Machine-learning estimates, not calculations

P6$_{3}$/mcm Hf$_{5}$Si$_{3}$(10-10) deposited on Fd-3m Si(100); ML-estimated r2SCAN+rVV10 (remark: this method failed a lab check: work of separation); work of separation: 3.3 J/m²
Pm-3n V3Sb(110) on Fd-3m Lu2Ti2O7(110); ML-estimated r2SCAN+rVV10 (remark: this method failed a lab check: work of separation); work of separation: 2.39 J/m²
Fm-3m TaC(100) deposited on Pm-3m Na$_{3}$OCl(110); ML-estimated r2SCAN+rVV10 (remark: this method failed a lab check: work of separation); work of separation: 0.52 J/m²
P4/nmm WO$_{3}$(001) deposited on I4$_{1}$/a SrMoO$_{4}$(001); ML-estimated r2SCAN+rVV10; work of separation: 0.64 J/m²
Fd-3m TiW(110) [bcc (110)] deposited on I4/m Ti$_{5}$Te$_{4}$(100); ML-estimated r2SCAN+rVV10; work of separation: 1.56 J/m²
La(111) deposited on Ti-terminated Mn5Si3-type Ti$_{5}$Si$_{3}$(0001); ML-estimated r2SCAN+rVV10 (remark: this method has passed no lab check, and failed one on pairs that react); work of separation: 2.47 J/m²
Fm-3m CoSi$_{2}$(110) deposited on P-62m TaN(10-10); ML-estimated r2SCAN+rVV10; work of separation: 3.68 J/m²
Fddd TiSi$_{2}$(001) deposited on C2/c Ta$_{2}$O$_{5}$(100); ML-estimated r2SCAN+rVV10 (remark: this method failed a lab check: work of separation); work of separation: 1.44 J/m²
Fm-3m NaH(100) deposited on P4$_{2}$/mnm GeO$_{2}$(110); ML-estimated r2SCAN+rVV10; work of separation: 0.6 J/m²
P6$_{3}$/mmc Mg(0001) deposited on Pnma PrScO$_{3}$(001); ML-estimated r2SCAN+rVV10 (remark: this method failed a lab check: work of separation); work of separation: 1 J/m²
I4$_{1}$/amd WB(001) deposited on P6$_{3}$/mmc Tm(10-11); ML-estimated r2SCAN+rVV10; work of separation: 3.79 J/m²
I4$_{1}$/amd Sn(101) deposited on Fd-3m Ge(110); ML-estimated r2SCAN+rVV10 (remark: this method failed a lab check: work of separation); work of separation: 1.47 J/m²